* orthorhombic S5 Se1 W3 (Cmc2₁): ML-HSE06+D3 predicted band gap 1.53 eV
* trigonal MgI₂(0001) on top of orthorhombic CaB₂O₄(001): ML-r2SCAN+rVV10 (remark: this method failed a lab check) work of separation 0.22 J/m²
* interface between VZr and ZrO₂: ML-r2SCAN (remark: a learned potential made the glass; this method failed a lab check) effective work function 3.73 eV
* monoclinic Mn1 O8 Ta1 Zr2 (C2/m): ML-r2SCAN+U electron effective mass 2.8 electron masses
* orthorhombic K1 Mg1 (Pnma): ML-r2SCAN shear modulus 5.0 GPa
* rhombohedral Mo2 Nb2 O11 (R-3m): ML-DD-r2SCANH with spin-orbit coupling predicted band gap 4.10 eV
* trigonal Al3 Bi1 Te6 (P-31m): ML-r2SCAN and r2SCAN+rVV10 electronic permittivity 8.6
* Fm-3m Pt(111) on P21/m ZrS3(001): ML-r2SCAN+rVV10 (remark: this method failed a lab check) work of separation 1.27 J/m²
* amorphous magnesium aluminum oxide (Mg₀.₅₁Al₀.₄₉O₁.₂₄₅): ML-r2SCAN (remark: a learned potential made the glass) formation energy -2.97 eV/atom
* orthorhombic Au1 In3 O7 (Cmc2₁): ML-r2SCAN (remark: without LO-TO splitting) highest zone-center phonon 726 cm⁻¹
* monoclinic Co1 La3 Mo4 Ni3 O21 (P2₁): ML-r2SCAN+U and HSE06 static dielectric constant 15.5
* tetragonal Ac1 Ga2 Sn2 (P4/nmm), neutral missing actinium atom (VAc), Ac-rich limit: ML-r2SCAN formation energy 2.70 eV
* LuMgGaS4 (Imma), neutral Mg vacancy, Mg-rich: ML-r2SCAN formation energy 5.92 eV
* SrRu2O6 (P-31m), Sr migration by the interstitial mechanism, charge: 2, path: the easiest: ML-r2SCAN on a learned potential's paths migration barrier 0.88 eV
* monoclinic N1 Te1 Ti6 V1 (C2/m): ML-r2SCAN shear modulus 65 GPa
* Ruddlesden–Popper Ba₃Zr₂O₇: ML-HSE06 electronic permittivity 4.02
* rhombohedral Ga2 Ge4 Mo3 (R3m): ML-PBEsol bulk modulus 170 GPa
* Mo3Y on amorphous HfO2: ML-r2SCAN (remark: a learned potential made the glass) unrelaxed work of separation 3.18 J/m²
* orthorhombic CaPtO₃(001)/monoclinic HfS₃(001) junction: ML-r2SCAN+rVV10 with HSE06 band edges valence offset (film less substrate) 0.51 eV
* Pm-3m KMgH3(100) on R-3m Bi2Te3(0001): ML-r2SCAN+rVV10 (remark: this method failed a lab check) work of separation 0.23 J/m²
* (20-1)-oriented monoclinic Bi6 Ca1 Hf3 Sr2 surface (Cm): ML-r2SCAN work function 3.50 eV
* orthorhombic Ba4 O10 Sn3 (Fmm2), oxygen self-interstitial (Oᵢ), optimal growth conditions for forming the defect: ML-r2SCAN with HSE06 band edges (remark: further charges may be stable) formation energy with Fermi level in mid gap 2.06 eV
* interface between crystalline MoCdN₂ and Al₂O₃, interfacial oxygen 7 nm⁻²: ML-r2SCAN (remark: a learned potential made the glass; this method failed a lab check) effective work function 5.63 eV
* Y2Si2O7 (P21/c), interstitial Ru: an ML model of the study of a defect (r2SCAN, against HSE06's band edges) (remark: further charges may be stable) defect's formation energy in mid-gap, under the growth that favours it 4.22 eV